a-K17.1Si13.1Ti7.9Ca5.7O56.2 / ML-r²SCAN+rVV10 (remark: a learned potential made the glass) / elastic modulus 43.1 GPa
a-BN:H (68 at.% B, 10 at.% N and 22 at.% H, mass density 1.981 g cm⁻³) / ML-r²SCAN+rVV10 (remark: a learned potential made the glass) / elastic modulus 200 GPa
a-Ta23.8Zr5.6O70.6 / ML-r²SCAN+rVV10 (remark: a learned potential made the glass) / elastic modulus 98 GPa
a-Al20Y8.8Si7.6Hf3.6O48.6N11.4 / ML-r²SCAN+rVV10 (remark: a learned potential made the glass) / elastic modulus 135 GPa
amorphous Pb53Al47 oxynitride with 15% N / ML-r²SCAN+rVV10 (remark: a learned potential made the glass) / elastic modulus 56 GPa
amorphous Si38Ni50H12 at 2.504 g/cm³ / ML-r²SCAN+rVV10 (remark: a learned potential made the glass) / elastic modulus 163 GPa
amorphous As42Sb20Te28Se10 / ML-r²SCAN+rVV10 (remark: a learned potential made the glass) / elastic modulus 22.6 GPa
amorphous Sn75S16Zn9 oxide / ML-r²SCAN+rVV10 (remark: a learned potential made the glass) / elastic modulus 104 GPa
a-Lu14.7Hf10.7Ti10.4O64.2 / ML-r²SCAN+rVV10 (remark: a learned potential made the glass) / elastic modulus 128 GPa
amorphous W67Mo33 / ML-r²SCAN (remark: a learned potential made the glass; the modulus is about 15% above a fully relaxed glass's) / elastic modulus 213 GPa
amorphous In<sub>2</sub>O<sub>3</sub>-BaO-B<sub>2</sub>O<sub>3</sub> (29.9 mol% In<sub>2</sub>O<sub>3</sub> and 16.1 mol% B<sub>2</sub>O<sub>3</sub>, balance BaO) / ML-r²SCAN+rVV10 (remark: a learned potential made the glass) / elastic modulus 52.8 GPa
iron-nickel-boron-carbon metallic glass (54 at.% Fe, 14 at.% Ni, 22 at.% B and 10 at.% C) / ML-r²SCAN (remark: a learned potential made the glass; the modulus is about 15% above a fully relaxed glass's) / elastic modulus 186 GPa